Estimated by a model fitted to DFT

## alpha-Al2O3, Br_O-Mg_Al complex
ML-estimated HSE06 results
remark: shallow levels aren't counted
+3/+2 level, VBM-referenced: 0.16 eV

## wurtzite GaN, Fe_Ga-P_Ga pair
surrogate HSE06 results
reaction energy gain for Fe_Ga(-1) + P_Ga(+2) → Fe_Ga–P_Ga(+1): 1.17 eV

## HfO2 (P21/c), migration of interstitial titanium, monoclinic, charge +1
ML-estimated r2SCAN results
migration barrier: 2.87 eV

## bixbyite In2O3, 1NN complex of one Cr atom in an interstitial position with a single Fe interstitial
ML-HSE06 results
E_B (neutral): 0.53 eV